Machine-learning estimates, not calculations

GaP (gallium(III) phosphide), migration of the Na interstitial, +1 charge state / ML-estimated DFT (r2SCAN) / migration barrier 1.02 eV
zinc-blende ZnS, migration of the vanadium interstitial, +2 charge state / ML-predicted DFT (r2SCAN) / migration barrier 1.26 eV